| formula | symmetry | system | method | remark | result |
|---|---|---|---|---|---|
| ordered RbSn0.5Ge0.5S2 | #121 | (101)-oriented surface | ML-r2SCAN+rVV10 | - | ionization potential (IP) 4.29 eV |
| InP/In0.75Al0.25As0.8125P0.1875 heterojunction, pseudomorphic on GaAs(001) | - | - | ML-HSE06 + SOC | this method failed a lab check | CBM of In0.75Al0.25As0.8125P0.1875 relative to InP 0.01 eV |